These calculated values have been blurred a little, so none is exact

Formula & Space group & System & Method & Remark & Result \\
\hline
bixbyite scandium(III) oxide & - & Mn_i diffusion, doubly positive, unpaired electrons: 5 & approximate r2SCAN & - & energy barrier for three-dimensional migration 1.56 eV \\
rock-salt zirconium(III) nitride & - & vacancy-mediated As diffusion on the N sublattice & approximate r2SCAN & - & energy barrier for three-dimensional migration 3.84 eV \\
zircon-type ZrSiO4 & - & P_i diffusion, singly negative & approximate HSE06 & - & migration energy along [0 0 1] 0.64 eV \\
diamond-cubic elemental silicon & - & vacancy-mediated O diffusion on the Si sublattice, net charge 0, unpaired electrons: 2 & approximate HSE06 & If the spin changes on the way, to 0 unpaired electrons, the barrier in r2SCAN could be as low as 1.97 eV; If the spin changes on the way, to 0 unpaired electrons, the barrier in HSE06 could be as low as 2.16 eV; In r2SCAN, in the smaller cell, this record's own spin lies at only 1.89 eV at the highest saddle of the path with 0 unpaired electrons & energy barrier for three-dimensional migration 2.71 eV \\
HfO2 & P21/c & In migration by the interstitial mechanism, monoclinic, charge +1 & approximate HSE06 & - & E_mig within the (1 0 0) plane 1.97 eV \\
θ-aluminium oxide & - & vacancy-mediated Cl diffusion on the O sublattice, singly positive & approximate HSE06 & At the highest saddle the closed shell isn't the lowest electronic state & migration energy along [0 1 0] 4.67 eV \\
bulk 2H-molybdenum(IV) sulfide & - & interstitial vanadium diffusion, doubly positive, unpaired electrons: 3 & approximate r2SCAN & r2SCAN's barrier changed by -0.14 eV from the smaller supercell to the larger, so it may not be converged in the cell's size & E_mig within the (0 0 1) plane 1.37 eV \\
wurtzite gallium mononitride & - & In_i diffusion, triply positive & approximate r2SCAN & In r2SCAN a form with the displaced host atom further from the guest, or the host further rearranged, lies up to 0.3 eV below the lowest compact form & E_mig within the (0 0 1) plane 0.36 eV \\
C54 titanium disilicide & - & vacancy-mediated Re diffusion on the Ti sublattice & approximate r2SCAN & In r2SCAN the search met a form with two or more host atoms on other elements' sites, 1.6 eV under the path's top & energy barrier for three-dimensional migration 4.89 eV \\
hexagonal boron nitride & - & Ge_i diffusion, doubly positive & approximate r2SCAN & - & E_mig within the (0 0 1) plane 0.78 eV \\
TiN & Fm-3m & In migration by the vacancy mechanism, rock-salt, on Ti's site, paired with a vacancy of Ti & approximate r2SCAN & - & energy barrier for three-dimensional migration 3.75 eV \\
α-quartz germanium oxide & - & As_i diffusion, triply positive & approximate r2SCAN & - & migration energy along [0 1 0] 1.43 eV \\
BAs & F-43m & Zn migration by the interstitial mechanism, zinc-blende, charge 0 & approximate r2SCAN & In r2SCAN a form with the displaced host atom further from the guest, or the host further rearranged, lies up to 0.3 eV below the lowest compact form & energy barrier for three-dimensional migration 0.78 eV \\
fcc gold & - & vacancy-mediated Ta diffusion on the Au sublattice & approximate r2SCAN & - & energy barrier for three-dimensional migration 1.92 eV \\
zinc-blende ZnSe & - & Fe_i diffusion, doubly positive, unpaired electrons: 4 & approximate r2SCAN & - & energy barrier for three-dimensional migration 0.23 eV \\
fcc copper & - & vacancy-mediated Au diffusion on the Cu sublattice & approximate r2SCAN & - & energy barrier for three-dimensional migration 0.51 eV \\
bulk 2H-tungsten(IV) sulfide & - & B_i diffusion, singly negative & approximate r2SCAN & - & E_mig within the (0 0 1) plane 1.25 eV \\
LiTaO3 & R3c & N migration by the vacancy mechanism, rhombohedral, on O's site, paired with a vacancy of O, charge +1 & approximate r2SCAN & - & E_mig within the (0 0 1) plane 1.97 eV \\
wurtzite aluminium nitride & - & Ti_i diffusion, doubly positive, unpaired electrons: 2 & approximate r2SCAN & r2SCAN's barrier changed by +0.32 eV from the smaller supercell to the larger, so it may not be converged in the cell's size; The lowest form's or the saddle's largest moves, in the smaller cell and then in HSE06, add up to over 0.8 Å, so HSE06's value is less sure & E_mig within the (0 0 1) plane 2.7 eV \\
bulk 2H-tungsten(IV) selenide & - & Mn_i diffusion, doubly positive, unpaired electrons: 5 & approximate HSE06 & - & E_mig within the (0 0 1) plane 0.55 eV \\
SiC & P63mc & Zn migration by the interstitial mechanism, 4H, charge 0 & approximate HSE06 & - & E_mig within the (0 0 1) plane 0.82 eV \\
GaP & F-43m & Co migration by the interstitial mechanism, zinc-blende, charge +1, unpaired electrons: 2 & approximate r2SCAN & - & energy barrier for three-dimensional migration 0.8 eV \\
zinc-blende ZnS & - & vacancy-mediated Ga diffusion on the Zn sublattice, singly negative & approximate r2SCAN & - & energy barrier for three-dimensional migration 1.31 eV \\
rutile tin(IV) oxide & - & vacancy-mediated Ta diffusion on the Sn sublattice, triply negative & approximate HSE06 & - & migration energy along [0 0 1] 3.73 eV \\